BaCaCu2O4 in P4/mmm, tetragonal by ML-r2SCAN+U shifted to the HSE06 gap → direct absorption edge (α = 1 μm⁻¹) 2.81 eV